Values estimated by a neural network for real and hypothetical materials (not calculations)

| compound | space group | system | method | remark | result |
|---|---|---|---|---|---|
| Cu3PTe4 | Pmn2_1, orthorhombic | Mg incorporated on the Cu sublattice (Mg(Cu)), in the growth limit that most favours this defect | ML-r2SCAN with HSE06 band edges | further charges may be stable | defect formation energy E^f for a mid-gap Fermi level 0.91 eV |
| HoZrLa2 | Amm2, orthorhombic | Zr_Ho–Ho_Zr double antisite, charge: 0 | ML-DFT (r2SCAN) | - | energy cost of swapping two nearby atoms 0.00 eV |
| CaNiPdO4 | Imma, orthorhombic | - | ML-hybrid DFT (HSE06) | - | estimated bandgap energy 1.77 eV |
| KLiSn2H2Br11F3 | P-1, triclinic | (001) surface plane, from the bulk band edges | ML-DFT (r2SCAN) | - | E_vac − E_VBM 7.12 eV |
| ZnZrN2 | Pna2_1, orthorhombic | - | ML-hybrid DFT (HSE06) | - | ε(0) 13.4 |
| Y2C3(100) grown on GaAs(110) | - | - | ML-r2SCAN+rVV10 | this method failed a lab check | interface separation energy 1.40 J/m^2 |
| melt-quenched amorphous In2O3-ZnO-GeO2-Ga2O3 (25.3 mol% In2O3, 20.8 mol% GeO2 and 4.5 mol% Ga2O3, balance ZnO) | - | - | ML-r2SCAN+rVV10 | a learned potential made the glass | formation energy -1.72 eV per atom |
| V2MoO8(010) grown on BeS(110) | - | - | ML-r2SCAN+rVV10 | this method failed a lab check | interface separation energy 0.99 J/m^2 |